{"formula": "Fe12Mn2O26Sr3Y2", "sg": "P21", "xc": "ML-r2SCAN+U and HSE06", "high-frequency dielectric constant": 4.60}
{"formula": "Be3Co2Mg6S12Zn", "sg": "P2/m", "xc": "ML-DFT-HSE06", "high-frequency dielectric constant": 5.38}
{"formula": "AsKMgO4", "sg": "Pna21", "xc": "ML-DFT-r2SCAN", "electronic part of the relative permittivity at the r²SCAN level": 2.42}
{"formula": "AsCs7Te2", "sg": "P63/mmc", "xc": "ML-HSE06, on the structure from r2SCAN+rVV10", "high-frequency dielectric constant (HSE06)": 4.70}
{"formula": "Bi3Li2Lu4NbO16", "sg": "Fmm2", "xc": "ML-DFT-HSE06", "high-frequency dielectric constant": 4.57}
{"formula": "Cs2Ba3Ag2Dy2S10", "sg": "C2/m", "xc": "ML-DFT-HSE06", "high-frequency dielectric constant": 5.42}
{"formula": "Ga3InS4", "sg": "Pnma", "xc": "ML-DFT-HSE06", "high-frequency dielectric constant": 6.53}
{"formula": "ZnMnAl4Se8", "sg": "C2", "xc": "ML-DFT-HSE06", "high-frequency dielectric constant": 5.45}
{"formula": "P4Sr3Y2", "sg": "Cmcm", "xc": "ML-DFT-r2SCAN", "electronic part of the relative permittivity at the r²SCAN level": 8.4}
{"formula": "BSbSe3Sr3", "sg": "P-1", "xc": "ML-DFT-r2SCAN", "electronic part of the relative permittivity at the r²SCAN level": 5.79}
{"formula": "Ba2N6Ta2Th", "sg": "I4/mmm", "xc": "ML-DFT-r2SCAN", "electronic part of the relative permittivity at the r²SCAN level": 8.3}
{"formula": "CuNa2P", "sg": "Cmcm", "xc": "ML-DFT-r2SCAN", "electronic part of the relative permittivity at the r²SCAN level": 8.5}